Surrogate-model predictions

## Fm-3m Pd(100) on Fd-3m LaRu2(100)
ML-estimated r2SCAN+rVV10 results
work per unit area to separate the interface into two free surfaces: 3.99 J m-2

## bcc Nb (100) deposited on hexagonal LiO (10-12)
ML-estimated r2SCAN+rVV10 results
remark: this method failed a lab check: work of separation
work per unit area to separate the interface into two free surfaces: 7.48 J m-2

## orthorhombic CoGe2 (111) deposited on cubic MgPd (111)
ML-estimated r2SCAN+rVV10 results
work per unit area to separate the interface into two free surfaces: 2.44 J m-2

## cubic FeCo (110) deposited on oP10-CrB4 (001)
ML-estimated r2SCAN+rVV10 results
work per unit area to separate the interface into two free surfaces: 4.88 J m-2

## cubic TiN (100) deposited on orthorhombic OsP2 (101)
ML-estimated r2SCAN+rVV10 results
remark: this method failed a lab check: work of separation
work per unit area to separate the interface into two free surfaces: 1.96 J m-2

## fcc Ag (111) deposited on orthorhombic Ag3Sn (021)
ML-estimated r2SCAN+rVV10 results
work per unit area to separate the interface into two free surfaces: 1.99 J m-2

## cementite-type Cr3C (011) deposited on fcc Th (111)
ML-estimated r2SCAN+rVV10 results
work per unit area to separate the interface into two free surfaces: 3.79 J m-2

## orthorhombic TiSi (001) deposited on hexagonal Sr (10-10)
ML-estimated r2SCAN+rVV10 results
work per unit area to separate the interface into two free surfaces: 1.5 J m-2

## Ce (111)/VN (110) (rock salt type)
ML-estimated r2SCAN+rVV10 results
remark: this method has passed no lab check, and failed one on pairs that react
reversible work per unit area to separate the interface into two free surfaces: 3.81 J m-2

## rhombohedral Bi (0001) deposited on cubic MgAu (110)
ML-estimated r2SCAN+rVV10 results
work per unit area to separate the interface into two free surfaces: 0.83 J m-2

## bcc V (100) deposited on spinel Co3O4 (100)
ML-estimated r2SCAN+rVV10 results
remark: this method failed a lab check: work of separation
work per unit area to separate the interface into two free surfaces: 5.31 J m-2

## cubic HoTl (111) deposited on triclinic CaGe2O5 (010)
ML-estimated r2SCAN+rVV10 results
remark: this method failed a lab check: work of separation
work per unit area to separate the interface into two free surfaces: 2.27 J m-2